Properties predicted by machine learning for real and hypothetical materials (not calculations)

Task: estimate the ML-r2SCAN with HSE06 band edges result for a film of lanthanum monosilicide on diamond(111) (remark: this method failed a lab check).
Answer: electron Schottky barrier 3.95 eV

Task: estimate the ML-r2SCAN with HSE06 band edges result for a film of LaZn₄ on gallium nitride (0001̄) (remark: this method failed a lab check).
Answer: electron Schottky barrier 1.19 eV

Task: estimate the ML-r2SCAN with HSE06 band edges result for a film of Hf₃Rh₅ on AlGaN₂(0001) (remark: this method failed a lab check).
Answer: electron Schottky barrier 1.68 eV

Q: What does ML-r2SCAN with HSE06 band edges give for Zr5Pb3 on H-terminated diamond(110) (remark: this method failed a lab check)?
A: The electron Schottky barrier is 4.91 eV.

Q: What does ML-r2SCAN with HSE06 band edges give for a film of Hf₅Si₃ on silicon(111), with Sc segregated at the interface (remark: this method failed a lab check)?
A: The electron Schottky barrier is 0.34 eV.

Task: estimate the ML-r2SCAN with HSE06 band edges result for a film of YGe on 6H-SiC(0001̄) (remark: this method failed a lab check).
Answer: electron Schottky barrier 2.03 eV

Task: estimate the ML-r2SCAN with HSE06 band edges result for a film of zirconium monogermanide on gallium nitride (0001̄) (remark: this method failed a lab check).
Answer: electron Schottky barrier 0.50 eV

Q: What does ML-r2SCAN with HSE06 band edges give for a film of TiOs on AlGaN₂(0001̄) (remark: this method failed a lab check)?
A: The electron Schottky barrier is 1.87 eV.

Task: estimate the ML-r2SCAN with HSE06 band edges result for a film of ZrCu₅ on H-terminated diamond(110) (remark: this method failed a lab check).
Answer: electron Schottky barrier 4.81 eV

Q: What does ML-r2SCAN with HSE06 band edges give for a film of PdCoO₂ on silicon(001) (remark: this method failed a lab check)?
A: The electron Schottky barrier is 0.34 eV.

Task: estimate the ML-r2SCAN with HSE06 band edges result for a film of titanium aluminum carbide 312 on c-BN(001) (remark: this method failed a lab check).
Answer: electron Schottky barrier 2.31 eV

Q: What does ML-r2SCAN with HSE06 band edges give for a film of MgAu on silicon(001) (remark: this method failed a lab check)?
A: The electron Schottky barrier is 0.50 eV.

Q: What does ML-r2SCAN with HSE06 band edges give for a film of MgAg on Cd₂SeTe(001) (remark: this method failed a lab check)?
A: The electron Schottky barrier is -0.23 eV.

Task: estimate the ML-r2SCAN with HSE06 band edges result for Ti2AlN on AlGaN2(000-1) (remark: this method failed a lab check).
Answer: electron Schottky barrier 0.61 eV

Task: estimate the ML-r2SCAN with HSE06 band edges result for a film of erbium monosulfide on germanium(111) (remark: this method failed a lab check; 4f levels left out).
Answer: electron Schottky barrier 0.61 eV

Task: estimate the ML-r2SCAN with HSE06 band edges result for Hf2Ni on SiGe(110) (remark: this method failed a lab check).
Answer: electron Schottky barrier 0.57 eV

Task: estimate the ML-r2SCAN with HSE06 band edges result for a film of Ta₃B₄ on silicon(111), with Ti segregated at the interface (remark: this method failed a lab check).
Answer: electron Schottky barrier 0.51 eV

Task: estimate the ML-r2SCAN with HSE06 band edges result for Rh3Te2 on 4H-SiC(000-1) (remark: this method failed a lab check).
Answer: electron Schottky barrier 1.35 eV

Q: What does ML-r2SCAN with HSE06 band edges give for a film of nitinol on AlGaSb₂(110) (remark: this method failed a lab check)?
A: The electron Schottky barrier is 0.30 eV.

Q: What does ML-r2SCAN with HSE06 band edges give for a film of Pt₃Ga on zinc sulfide (001) (remark: this method failed a lab check)?
A: The electron Schottky barrier is 1.61 eV.

Q: What does ML-r2SCAN with HSE06 band edges give for a film of scandium antimonide on aluminum nitride (0001) (remark: this method failed a lab check)?
A: The electron Schottky barrier is 2.41 eV.

Task: estimate the ML-r2SCAN with HSE06 band edges result for a film of yttrium monotelluride on AlGaN₂(0001̄) (remark: this method failed a lab check).
Answer: electron Schottky barrier 1.50 eV

Q: What does ML-r2SCAN with HSE06 band edges give for a film of copper dialuminide on zinc oxide (0001̄) (remark: this method failed a lab check)?
A: The electron Schottky barrier is -0.21 eV.

Q: What does ML-r2SCAN with HSE06 band edges give for VPd2 on O-terminated diamond(001) (remark: this method failed a lab check)?
A: The electron Schottky barrier is 3.06 eV.